# Estimates from a network trained on simulations for possibly hypothetical materials

Calculations on a N-on-Se substitution in cubic Hg3Se2Cl2 (I213) with ML-DD-RSH-CAM (remark: further charges may be stable) yield an acceptor ionization energy (0/-1) of 2.31 eV.